Task: estimate the ML-DFT (r2SCAN) result for TiNi2Ga on InAs(110).
Answer: interface energy per unit area 0.70 J/m^2

Task: estimate the ML model of the study of adsorption in HSE06+D4 (starting from r2SCAN+rVV10's structures) result for the In3Na2Ge(01-14) surface [P3m1, No. 156].
Answer: adsorption energy ΔE_S calculated with HSE06+D4 -1.28 eV

Q: What does ML-DFT (r2SCAN) give for tantalum strontium niobium lanthanum oxide glass (Ta0.47Sr0.3Nb0.21La0.02O2.03) (remark: a learned potential made the glass)?
A: The static relative permittivity ε_r is 16.4.

Task: estimate the ML-r2SCAN+rVV10 result for bismuth aluminum hafnium oxide glass (Bi0.59Al0.21Hf0.2O1.6) (remark: a learned potential made the glass).
Answer: density 7.93 g/cm^3

Q: What does ML-r2SCAN+rVV10 give for InLa2BaSb2 [Cm, No. 8]?
A: The unscreened plasma frequency is 1.74 eV.

Task: estimate the ML-r2SCAN and r2SCAN+rVV10 result for P4Pt3N2O18 [P-1, No. 2].
Answer: high-frequency dielectric constant 3.91

Q: What does ML-r2SCAN+rVV10 with HSE06 band edges give for the Br_Te defect in magnesium ditelluride (MgTe2) [Pa-3, No. 205] (at the allowed chemical potentials that minimize its formation energy) (remark: further charges may be stable)?
A: The formation energy with the Fermi level at midgap is 1.10 eV.

Task: estimate the ML-r2SCAN+U result for LiNi2O5P [P-1, No. 2].
Answer: G 60 GPa